Estimates from a network trained on simulations for known or invented materials.

ML-DFT-PBEsol run on Sc4SiSe2S (P2/m) finished: estimated band gap Eg = 0.00 eV
ML-DFT (r2SCAN) run on CoBaP2O7 (Pnma, No. 62) finished: B0 = 70 GPa